To the reader: each result here is what a machine-learned model estimates the named functional would give, not a calculation or measurement. Some random noise has been added.

Applied to a Co–P defect pair (Co(Si)–P(Si)) in zinc-blende Si0.5Ge0.5 (No. 216, an ordered alloy), ML-estimated HSE06 hybrid DFT gives the Eb for neutral pair from neutral constituents (positive if bound) as 1.13 eV.
The ML-estimated HSE06 hybrid DFT E_bind for neutral pair from neutral constituents (positive if bound) for Co on Si's site next to O on Si's site in diamond cubic Si (Fd-3m) is about 1.64 eV.
For the trapping energy (energy released when the neutral cluster binds one more neutral interstitial) for the Ru_i defect held at a dopant-vacancy complex of composition In2V in α-germanium, the ML-estimated HSE06 hybrid DFT value is 2.3 eV.
Evaluating the incremental interstitial binding energy for a vacancy decorated with two Bi on adjacent substitutional sites in diamond-cubic Ge with the oxygen interstitial attached (remark: all defects neutral) with ML-estimated HSE06 hybrid DFT gives 1.6 eV.
System: the Si-Pd pair (Si_Ge–Pd_Ge) in Ge; functional: ML-estimated HSE06 hybrid DFT; binding energy Eb (neutral pair from neutral constituents, positive = bound): about 0.5 eV.
When the complex formed when an extra cobalt atom between lattice sites joins a vacancy whose nearest neighbours include two C in diamond cubic silicon (remark: all defects neutral) is treated with ML-estimated HSE06 hybrid DFT, the binding energy of the added interstitial is about 3.0 eV.
Evaluating the binding energy of the complex (neutral pair from neutral constituents, isolated defects minus complex) for a Sn substitutional next to a Ti substitutional in Ge with ML-estimated HSE06 hybrid DFT gives 0.1 eV.
